These notes report only estimates from a machine-learned model of what the named methods would give, not calculations or measurements. Some random noise has been added.

The ML-r2SCAN number for the segregation energy of an extra Fe atom between lattice sites at the SiGe(110) face beneath a layer of NiGe (remark: an idealized interface) is -2.5 eV.
The ML-r2SCAN number for the segregation energy (energy change on moving the dopant from inside the semiconductor to its most stable interface site) of one Zr atom in an interstitial position at the Si(110) face beneath a layer of V3Ge (remark: an idealized interface) is -2.93 eV.
ML-r2SCAN bulk-to-interface segregation energy for one H atom in an interstitial position sitting between the amorphous Sn0.6Zn0.4O1.6 film and the Si(001) surface (remark: an idealized interface; a learned potential made the glass): -1.7 eV.
Modelling Ti at an interstitial site at the amorphous HfTiO4/Si(001) interface (remark: an idealized interface; a learned potential made the glass) with ML-r2SCAN, one finds that the energy of segregation (dopant at the optimal interface site minus dopant in the semiconductor) is about -1.2 eV.
In ML-r2SCAN, the minimum segregation energy (interface minus semiconductor interior, at the most favourable site) associated with C on a host lattice site at the Si(110) face beneath a layer of Be (remark: an idealized interface) is -1.06 eV.
For an extra S atom between lattice sites placed at the Ca5Si3 (relaxed from COD 1525743)-on-Ge(111) interface (remark: an idealized interface), the ML-r2SCAN solute segregation energy (energy with the dopant at its preferred interface site less that with it in the semiconductor) is -4.02 eV.
Property: segregation energy (final minus initial energy as the dopant leaves the semiconductor interior for the best interface site); system: an interface between NiGe and Si(110) containing an interstitial N atom (remark: an idealized interface); ML-r2SCAN value: -1.64 eV.
The ML-r2SCAN functional places the segregation energy for In on a host lattice site placed at the IrGe-on-SiGe(110) interface (remark: an idealized interface) at -0.9 eV.
Question: For interstitial Sc in the interfacial region of Ga (α-gallium)/Si(001) (remark: an idealized interface), what is the segregation energy (final minus initial energy as the dopant leaves the semiconductor interior for the best interface site) in ML-r2SCAN? Answer: about -2.9 eV.
